Surrogate-model predictions

Task: estimate the ML-predicted r²SCAN+rVV10 result for Pa-3 RuSe2(100) on F-43m InP(110).
Answer: ideal work of separation (W_sep) 1.07 J m⁻²

Task: estimate the ML-predicted r²SCAN+rVV10 result for Pm-3m YbHg(100) on P42/mnm MgSb2O6(001) (remark: this method failed a lab check: work of separation).
Answer: ideal work of separation (W_sep) 4.56 J m⁻²

Task: estimate the ML-predicted r²SCAN+rVV10 result for the TaNi₂(110) [I4/mmm]/SrPd₂(100) [Fd3̄m] interface.
Answer: ideal work of separation (W_sep) 2.95 J m⁻²

Q: What does ML-predicted r²SCAN+rVV10 give for the Fe₄N(111) [Pm3̄m]/NaScO₂(0001) [R3̄m] interface (remark: this method failed a lab check: work of separation)?
A: The ideal work of separation (W_sep) is 0.59 J m⁻².

Task: estimate the ML-predicted r²SCAN+rVV10 result for the Ta₂N(112̄1̄) [P3̄1m]/BaO₂(110) [I4/mmm] interface (remark: this method failed a lab check: work of separation).
Answer: ideal work of separation (W_sep) 2.44 J m⁻²

Task: estimate the ML-predicted r²SCAN+rVV10 result for the TiB₂(101̄1) [P6/mmm]/SiC(110) [F4̄3m] interface (remark: this method failed a lab check: work of separation).
Answer: ideal work of separation (W_sep) 3.53 J m⁻²

Q: What does ML-predicted r²SCAN+rVV10 give for the Rh(100) [Fm3̄m]/Na₂O(111) [Fm3̄m] interface (remark: this method failed a lab check: work of separation)?
A: The ideal work of separation (W_sep) is 0.71 J m⁻².

Task: estimate the ML-predicted r²SCAN+rVV10 result for the Hf₂S(0001) [P6₃/mmc]/CsAgO(110) [I4/m] interface (remark: this method failed a lab check: work of separation).
Answer: ideal work of separation (W_sep) 2.26 J m⁻²